The following values are all machine-learning estimates of the named functional's results, rather than calculations or measurements. Some random noise has been added.

This section concerns one carbon atom in an interstitial position where ZrGe2 meets Ge(001) (remark: an idealized interface), whose segregation energy (negative when the best interface site is more stable than a site inside the semiconductor) in surrogate DFT (r2SCAN) is -2.9 eV.
For substitutional aluminum at the boundary between Si(110) and a film of YB12 (remark: an idealized interface), we find the surrogate DFT (r2SCAN) segregation energy (energy change on moving the dopant from inside the semiconductor to its most stable interface site) to be about -0.3 eV.
Result for arsenic at a site normally held by Si at the interface of Si(111) with an overlayer of CaAl2 (remark: an idealized interface), surrogate DFT (r2SCAN) level, dopant segregation energy (positive if the dopant prefers the semiconductor interior to every interface site): -1.4 eV.
For an interstitial molybdenum atom at the plane of contact between a-Nb0.9Ti0.1O2.45 and SiGe(001) (remark: an idealized interface; a learned potential made the glass), we find the surrogate DFT (r2SCAN) segregation energy per dopant atom to be about -0.5 eV.
Turning to a single palladium interstitial in the interfacial region of Ru/Ge(001) (remark: an idealized interface), the surrogate DFT (r2SCAN) best-site segregation energy (interface minus semiconductor interior) amounts to -1.8 eV.
For the bulk-to-interface transfer energy (dopant energy at the best interface site minus that in the semiconductor) for an interface between Re (hcp) and Si(111) containing an interstitial palladium atom (remark: an idealized interface), the surrogate DFT (r2SCAN) value is -1.9 eV.
In this work, the segregation energy (minimum dopant energy over interface sites minus its energy within the semiconductor) for an interface between a-Hf2La2O7 and Si(001) containing the Co_i defect (remark: an idealized interface; a learned potential made the glass) at the surrogate DFT (r2SCAN) level is -0.3 eV.
Surrogate DFT (r2SCAN) predicts the segregation energy (dopant energy at the best interface site minus that inside the semiconductor) for a substitutional carbon atom at the Sr/Si(001) interface (remark: an idealized interface) to be -0.3 eV.
Surrogate DFT (r2SCAN) predicts the interfacial segregation energy for the aluminum-on-Si substitution at the junction of Zr3Ga2 (relaxed from COD 1522710) and Si(001) (remark: an idealized interface) to be -1.0 eV.
When the NbGe2/SiGe(110) heterointerface hosting a single tin atom replacing Si (remark: an idealized interface) is treated with surrogate DFT (r2SCAN), the segregation energy (dopant energy at the best interface site minus that inside the semiconductor) is 0.14 eV.
Estimated interfacial segregation energy for a single platinum interstitial at the buried interface of Mo3Si-covered Si(110) (remark: an idealized interface) (surrogate DFT (r2SCAN)): -3.1 eV.
